ML estimates (not simulated directly):

In8Te2S [C2/m] / ML-DFT (r2SCAN) / plasma energy ħω_p: 3.75 eV
tetragonal Al2GeTe [I-42d], copper replacing aluminum / an ML model of the study of a defect (r2SCAN, against HSE06's band edges) (remark: further charges may be stable) / defect formation enthalpy at mid-gap EF under the growth conditions most favourable to the defect: 1.79 eV
amorphous Mg51C49 oxynitride with 52% N / ML-DFT (r2SCAN) (remark: a learned potential made the glass) / εs: 9.7
cubic F6ScV [Fm-3m] / ML-r2SCAN+U and HSE06 / electronic part of the relative permittivity (εel): 2.15
cubic P2Zn3 [Ia-3] / ML-hybrid DFT (HSE06) / electronic part of the relative permittivity (εel): 11.1
Hf3Ni on an alumina substrate, interfacial oxygen 2 nm⁻² / ML-DFT (r2SCAN) (remark: a learned potential made the glass; this method failed a lab check) / effective workfunction Φ_eff: 3.68 eV
amorphous Co0.54Fe0.32B0.14 / ML-DFT (r2SCAN) (remark: a learned potential made the glass; the modulus is about 15% above a fully relaxed glass's) / Young's modulus: 168 GPa
Rb2CaSnTe4 [I-42m], carriers: holes / ML-HSE06 with spin-orbit coupling where it matters, averaged at 300 K, over all directions / average effective mass of holes with the HSE06 hybrid functional: 0.96 m_e
trigonal BiInO6Te [P312], indium antisite on the bismuth site, in the growth that favours it most / ML-r2SCAN with HSE06 band edges (remark: further charges may be stable) / defect formation energy at mid-gap: 1.26 eV
hexagonal Pd [P63/mmc], dilute Sb impurity / ML-DFT (r2SCAN) / enthalpy of dissolution of the solute from its elemental form: -1.60 eV
amorphous Ni58N20Si22 / ML-DFT (r2SCAN) (remark: a learned potential made the glass; the modulus is about 15% above a fully relaxed glass's) / Young's modulus: 140 GPa
tetragonal ErGe2RhRu [I-4m2] / ML-DFT (r2SCAN) / formation energy per atom: -0.84 eV atom⁻¹